Calculated results with some random noise added

| Formula | Space group | Case | Theory | Association energy (> 0 is attractive) for n-type limit, E$_{F}$ = E$_{c}$ [eV] |
|---|---|---|---|---|
| β-Ga2O3 | C2/m | In on Ga's site next to Mg on Ga's site | approximate HSE06 | -0.19 |